Estimated by a model fitted to DFT

I4/mmm In(101)/Pnma MoGe2(001) interface by ML-predicted r²SCAN+rVV10 => work of separation per unit area 2.21 J/m2
Cmcm ZrGe2(010) on R-3m LaCuO2(01-12) by ML-predicted r²SCAN+rVV10 (remark: this method failed a lab check: work of separation) => work of separation per unit area 1.49 J/m2
P-421c Pd4S(100)/Cmcm Ta3N5(110) interface by ML-predicted r²SCAN+rVV10 (remark: this method failed a lab check: work of separation) => work of separation per unit area 2.14 J/m2
Pmmn CuTe(001)/P-3m1 Ni2In3(10-10) interface by ML-predicted r²SCAN+rVV10 => work of separation per unit area 0.89 J/m2
W(110)/NbB(111) (CrB type) stack by ML-predicted r²SCAN+rVV10 (remark: this method has passed no lab check, and failed one on pairs that react) => interface separation energy 5.25 J/m2
Pm-3m Fe4N(100)/Fm-3m HoS(100) interface by ML-predicted r²SCAN+rVV10 => work of separation per unit area 2.54 J/m2
RuAl(110)/Ta3N5(110) (pseudobrookite type) stack by ML-predicted r²SCAN+rVV10 (remark: this method failed its lab check) => interface separation energy 2.32 J/m2
Fm-3m CdF2(111)/Pnma Ca2Ge(001) interface by ML-predicted r²SCAN+rVV10 => work of separation per unit area 1.68 J/m2
Fd-3m PrPt2(111)/R-3 La4Ti3O12(01-12) interface by ML-predicted r²SCAN+rVV10 (remark: this method failed a lab check: work of separation) => work of separation per unit area 2.34 J/m2
I-42d AgAlSe2(101)/Fm-3m KCl(100) interface by ML-predicted r²SCAN+rVV10 => work of separation per unit area 0.38 J/m2
Fm-3m Rh(111)/P6/mmm SrPd5(11-21) interface by ML-predicted r²SCAN+rVV10 => work of separation per unit area 3.38 J/m2
P63/mmc Hf(0001)/Imm2 SrSi6N8(010) interface by ML-predicted r²SCAN+rVV10 (remark: this method failed a lab check: work of separation) => work of separation per unit area 3.45 J/m2
CuAu(101)/N-terminated MoN(11−20) (δ-MoN type) stack by ML-predicted r²SCAN+rVV10 (remark: this method has passed no lab check, and failed one on pairs that react) => interface separation energy 1.56 J/m2
P63/mmc V2AlC(0001)/Pm-3m SrTl(111) interface by ML-predicted r²SCAN+rVV10 => work of separation per unit area 2.66 J/m2
Pmmn RuB2(100) on P4/mcc NbTe4(111) by ML-predicted r²SCAN+rVV10 => work of separation per unit area 1.73 J/m2
P42/mnm RuO2(100)/P42/mnm SnO2(110) interface by ML-predicted r²SCAN+rVV10 (remark: this method failed a lab check: work of separation) => work of separation per unit area 1.06 J/m2